Within ML-r²SCAN+rVV10, ZrS$_2$ monolayer/ZrC(100) is found to have a work per unit area to rigidly separate the interface of 0.90 J m-2. Sc$_3$Sb$_2$S (P-3m1, no. 164) was studied in ML-r²SCAN+rVV10, where its bulk modulus equals 81 GPa. Within ML-r²SCAN+rVV10 with HSE06 band edges, the Mg$_3$P$_2$(100)/Ba$_4$Ta$_2$O$_9$(0001) interface is found to have a valence-band edge of Mg$_3$P$_2$ above that of Ba$_4$Ta$_2$O$_9$ of 2.55 eV. β-AlIn0.25Ga0.75O3/β-Al0.75In0.5Ga0.75O3 on β-Al0.5Ga1.5O3(−201) was studied in an ML model of a dielectric-dependent hybrid+SOC (remark: this method failed a lab check), where its valence-band edge of β-AlIn$_{0.25}$Ga$_{0.75}$O$_3$ above that of β-Al$_{0.75}$In$_{0.5}$Ga$_{0.75}$O$_3$ equals -0.37 eV. intermetallic Ni$_5$AgZn$_6$ (Cmmm, no. 65) was studied in ML-DFT (r2SCAN), where its plasma frequency equals 6.09 eV. Within ML-hybrid DFT (HSE06), K$_4$FeTe$_3$ (potassium iron telluride) (Cmc2$_1$, no. 36) is found to have an estimated energy band gap of 2.30 eV. CsLa$_2$AgS$_4$ (cesium lanthanum silver sulfide) (Cmcm, no. 63) was studied in ML-DFT (r2SCAN), where its electronic contribution to the dielectric constant equals 5.43. Within ML-r²SCAN with HSE06 band edges, Ti3Rh5 on Si(111), with segregated As (remark: this method failed a lab check) is found to have a Schottky barrier height for electrons of 0.52 eV. AlGe$_3$N$_5$ (P-6, no. 174) was studied in ML-DFT (r2SCAN), where its estimated energy band gap equals 1.73 eV. Cr$_2$O$_{13}$P$_3$ (P2$_1$/c, no. 14) was studied in ML-r²SCAN+U, where its shear modulus of elasticity equals 29.8 GPa. (La$_2$O$_3$)$_{0.7}$(Al$_2$O$_3$)$_{0.3}$ glass was studied in ML-DFT (r2SCAN) (remark: a learned potential made the glass), where its zero-frequency dielectric constant equals 21.3. Within ML-r²SCAN, quasi-harmonic to first order, intermetallic YPt$_4$Al$_3$ (Pnna, no. 52) is found to have a r2SCAN-calculated average linear thermal expansivity at T = 300 K of 9.6 ppm/°C.